Provenance: each value below was estimated by a machine-learned model emulating the named method, and none was calculated or measured. Some random noise has been added.

The surrogate DFT-r2SCAN data give the interface segregation energy for Sc at an interstitial site located at the Ge(100)/a-Sc₀.₉Si₀.₁O₁.₅₅ boundary (remark: an idealized interface; a learned potential made the glass) as -6.4 eV.
The surrogate DFT-r2SCAN result for the dopant segregation energy (best interface site relative to the semiconductor interior, negative if the interface is preferred) of Ni₃B on Si(110) with interstitial Cr at the interface (remark: an idealized interface) is about -2.24 eV.
The surrogate DFT-r2SCAN result for the segregation energy (energy change on moving the dopant from inside the semiconductor to its most stable interface site) of Pt at an interstitial site at the junction of a-HfO₂ and Si₃Ge(001) (remark: an idealized interface; a learned potential made the glass) is -0.77 eV.
For the best-site segregation energy (interface minus semiconductor interior) of a single Ge atom replacing Si sitting between the TaS₂ film and the Si(100) surface (remark: an idealized interface), surrogate DFT-r2SCAN yields -0.1 eV.
Applied to Sn substituting for Si sitting between the YB₂ (relaxed from COD 1510853) film and the Si(100) surface (remark: an idealized interface), surrogate DFT-r2SCAN gives the segregation energy (best interface site versus semiconductor bulk, negative values favour pile-up) as -0.7 eV.
Our surrogate DFT-r2SCAN estimate of the interfacial segregation energy (energy at the preferred interface site, taking the semiconductor interior as zero) for an interstitial N atom at the interface of Si(100) with an overlayer of Li (bcc) (remark: an idealized interface) is -1.40 eV.
Turning to an interstitial Hf atom at the Si(111) face beneath a layer of WGe₂ (MoSi2 type) (remark: an idealized interface), the surrogate DFT-r2SCAN segregation energy (final minus initial energy as the dopant leaves the semiconductor interior for the best interface site) amounts to -2.18 eV.
Here the dopant segregation energy (positive if the dopant prefers the semiconductor interior to every interface site) for substitutional Ga on the Ge site in the interfacial region of Ca₅Si₃/Ge(111) (remark: an idealized interface) is given by surrogate DFT-r2SCAN as about -0.2 eV.
If you need the interfacial segregation energy (energy at the preferred interface site, taking the semiconductor interior as zero) for an interface between RuO₂ and Si(110) containing the Sb_Si substitutional defect (remark: an idealized interface), surrogate DFT-r2SCAN gives -0.3 eV.
Next is the Al-on-Si substitution at the junction of NiAs₂ (relaxed from COD 9012572) and Si(100) (remark: an idealized interface), where surrogate DFT-r2SCAN puts the interface segregation energy (lowest-energy interface site minus semiconductor bulk site) at -1.8 eV.
Based on surrogate DFT-r2SCAN, the solute segregation energy (energy with the dopant at its preferred interface site less that with it in the semiconductor) for an extra Pd atom between lattice sites at the boundary between Si(100) and a film of Pb (remark: an idealized interface) is estimated at -1.3 eV.
The bulk-to-interface transfer energy (dopant energy at the best interface site minus that in the semiconductor) that surrogate DFT-r2SCAN assigns to Zn at a site normally held by Si where Rh₂Sb (relaxed from COD 7222905) meets Si(110) (remark: an idealized interface) is -1.4 eV.
This section concerns an extra W atom between lattice sites at the TiN/Si(111) interface (remark: an idealized interface), whose interfacial segregation energy (energy at the preferred interface site, taking the semiconductor interior as zero) in surrogate DFT-r2SCAN is about -2.7 eV.
